However they are worded, all statements below give machine-learned estimates of the named method's results, not calculations or measurements. Some random noise has been added.

Modelling fluorite-type CaF2(111) coated with Nb(110), with O at 3.1 atoms per nm² at the boundary (remark: not checked against measurements) with ML-r2SCAN, one finds that the film-substrate work of separation (including relaxation, with the impurity remaining on the surface where it is more stable) is 0.70 J/m2.
In the ML-r2SCAN description of a layer of Ru(0001) on a substrate of rock salt-type NbC(001) with B impurities at 7.8e14 cm⁻² sandwiched between them (remark: not checked against measurements), the work of separation (relaxed, with the impurity staying on whichever surface gives the lower energy) is about 3.28 J/m².
Q: What is the ML-r2SCAN work of separation (relaxed separated slabs minus the joined interface, per unit area, with the impurity on its preferred side) for Ir(111)/Pt-ended delafossite-type PtCoO2(0001) with 1.0e15 atoms/cm² of C between film and substrate (remark: not checked against measurements)? A: 4.13 J/m².
Result for ReB2(11-20) (rhenium diboride structure) covered first with 1.1e15 atoms/cm² of O and then with Os(0001) (remark: this method has passed no lab check, and failed one on pairs that react), ML-r2SCAN+rVV10 level, impurity-modified work of separation: about 2.17 J/m2.
Next is Ta3N5(110) (pseudobrookite structure) covered first with 0.62 ML of B and then with Mo(110) (remark: not checked against measurements), where ML-r2SCAN puts the relaxed work of adhesion at 1.7 J/m².
Result for an overlayer of RuAl(110) on In2O3(110) (bixbyite structure) with O at an areal density of 5.5 nm^-2 at the buried interface (remark: not checked against measurements), ML-r2SCAN level, interfacial work of separation: 1.2 J/m2.
The relaxed work of adhesion that ML-r2SCAN+rVV10 assigns to monoclinic tungsten trioxide-type WO3(001) coated with Bi(0001), with a sheet density of 6.5e14 O atoms per cm² at the boundary (remark: this method failed a lab check: a work of adhesion's change between two substrates) is 0.3 J/m2.
Modelling Mo-ended Mo3Si(001) (A15 structure) coated with CoAl(110), with Mn at a coverage of 0.29 ML at the boundary (remark: this method has passed no lab check, and failed one on pairs that react) with ML-r2SCAN+rVV10, one finds that the work of separation (relaxed, with the impurity staying on whichever surface gives the lower energy) is 4.15 J/m2.
Modelling Sb(0001) on fluorite-type CaF2(111) with Cl at 1.29 monolayer coverage trapped beneath the film (remark: not checked against measurements) with ML-r2SCAN, one finds that the relaxed separation work (lower of the values for leaving the impurity on the film or on the substrate) is 0.14 J/m2.
The ML-r2SCAN value of the work of separation for Y(0001) bonded to Ta-ended Ta2B(001) (CuAl2 structure) with 3.7e14 atoms/cm² of S in between (remark: not checked against measurements) is about 2.2 J/m².
Modelling Cd(0001) deposited over 5.2 atoms of S per square nanometre on B-ended aluminium diboride-type NbB2(0001) (remark: not checked against measurements) with ML-r2SCAN, one finds that the relaxed work of separation is 0.3 J/m2.
Based on ML-r2SCAN+rVV10, the interfacial work of separation (both surfaces relaxed, impurity retained by the one that binds it more strongly) for a film of Cu(111) on CaO(001) (rock salt structure) with 11.3 atoms of Cl per square nanometre at the interface (remark: this method failed a lab check: a work of adhesion's change between two substrates) is estimated at about 0.7 J/m².
For the interfacial work of separation (both surfaces relaxed, impurity retained by the one that binds it more strongly) of Cd(0001) on baddeleyite-type ZrO2(111) with 1.1e15 atoms/cm² of Cl trapped beneath the film (remark: this method failed a lab check: a work of adhesion's change between two substrates), ML-r2SCAN+rVV10 yields about 0.84 J/m².
ML-r2SCAN puts the relaxed separation energy per unit area for an overlayer of Mo(110) on Co-ended FeSi-type CoSi(111) with 1.1e15 S atoms per square centimetre at the buried interface (remark: not checked against measurements) at 0.81 J/m².
Property: relaxed separation work (lower of the values for leaving the impurity on the film or on the substrate); system: the Pd(111)/MgAl2O4(001) (spinel structure) boundary decorated with Cl impurities at 1.4e15 cm⁻² (remark: not checked against measurements); ML-r2SCAN value: 0.3 J/m2.
Evaluating the work of adhesion (energy per area to part the interface into relaxed surfaces, leaving the impurity where the energy is lower) for an interface holding 7.0e14 Ti atoms per square centimetre between Os(0001) and δ-MoN-type MoN(0001) (remark: not checked against measurements) with ML-r2SCAN gives 3.59 J/m2.
